Approximate values from a learned model for materials that may not exist (not calculations):

ML-r²SCAN+rVV10 run on Rb₂KGaP₂ (rubidium potassium gallium phosphide) (space group Ibam) finished: predicted band gap = 1.4 eV
ML-DFT-r2SCAN run on Cd₂Sb₂O₂Se₃ (space group C2/m) (remark: without LO-TO splitting) finished: highest zone-center phonon = 598 cm⁻¹
ML-DFT-r2SCAN run on Ru-Ir-Ga compound RuIr₂Ga₂ (space group P6₃/mmc), (101̄1) face finished: work function = 4.8 eV
ML-r²SCAN+rVV10 with HSE06 band edges run on CaF₂(111) with a Sc₂S₃(001) overlayer finished: valence offset (film less substrate) = 4.8 eV
ML-r²SCAN+rVV10 run on Ba₄Ga₆Sn₁₂Te (barium gallium tin telluride) (space group I4̄3m) finished: shear modulus = 23 GPa
ML-r²SCAN+rVV10 with HSE06 band edges run on Ga₂SbP (space group I4̄2d), P-site Si, in the growth regime where the defect forms most readily (remark: further charges may be stable) finished: formation energy with Fermi level in mid gap = 0.0 eV
ML-r²SCAN+rVV10 run on melt-quenched amorphous 35.3Lu₂O₃·15Al₂O₃·27.1ZrO₂·22.6MgO (remark: a learned potential made the glass) finished: formation energy = -3.5 eV/atom
ML-DFT-r2SCAN run on BaErON (space group Pmc21) finished: electron effective mass = 0.5 electron masses
ML-r²SCAN+rVV10 run on RbGeClF₂ (space group P2₁/m) finished: shear modulus = 9 GPa
ML-DFT-r2SCAN run on Th₆VB₃Pb₆C₉ (space group C2/m) finished: predicted band gap = 0.0 eV
ML-DFT-HSE06 run on K3ScSi2O7 (space group P63/mmc) finished: electronic permittivity = 2.7
ML-DFT-r2SCAN run on amorphous SiO₂–HfO₂ dielectric stack incorporating a layer of Pa–La–O with cation fractions of 50% Pa and 50% La (remark: a learned potential made the glass; this method failed a lab check; the HfO2 is largely crystalline) finished: threshold shift = -0.35 V
ML-DFT-r2SCAN run on Cs₂Cl (cesium chloride) (space group P4/mmm) finished: plasma energy in r2SCAN = 2.1 eV
ML-r²SCAN, quasi-harmonic to first order run on Mg₆Zn₂SiGe₃ (space group P6₃/m) finished: mean linear thermal expansion at 300 K by r2SCAN = 17 10⁻⁶/K
ML-DFT-PBEsol run on Rh2As (space group P3112) finished: predicted band gap = 0.0 eV
ML-r²SCAN+rVV10 run on SrSn3Te4 (space group Cmmm) finished: hole mass = 0.12 m_e
ML-r²SCAN+rVV10 with HSE06 band edges run on Ru(0001) in contact with YAlO₃(001) (orthorhombic perovskite type) finished: electron barrier = 3.5 eV
ML-DFT-r2SCAN run on amorphous As54Mg25Al21 oxynitride with 15% N (remark: a learned potential made the glass) finished: predicted gap with tail states = 3.0 eV
an ML model of an optimally tuned hybrid with spin-orbit coupling run on Ba₄Ti₅Pb₆Se₂₀ (barium titanium lead selenide) (space group P2₁) finished: predicted band gap = 1.8 eV
ML-r²SCAN+rVV10 run on Li(110) in contact with Mo₂N(001) (anti-anatase type) (remark: this method failed a lab check) finished: work of separation = 2.2 J/m²
ML-r²SCAN+D4 run on YB (yttrium boride) (space group R3̄m), (011̄8) face finished: work function = 2.8 eV
ML-r²SCAN+rVV10 with HSE06 band edges run on HgGa₄Sb₄Te (space group R3m), Te-site As, in the growth regime where the defect forms most readily (remark: further charges may be stable) finished: formation energy with Fermi level in mid gap = 0.4 eV
ML-DFT-r2SCAN run on Hf₃Ni₄Sb₄ (hafnium nickel antimonide) (space group Ima2) finished: electronic permittivity by r2SCAN = 19
ML-r²SCAN+rVV10 run on melt-quenched amorphous Nb₇₅Ge₁₃S₁₂ (remark: a learned potential made the glass) finished: formation energy = -0.3 eV/atom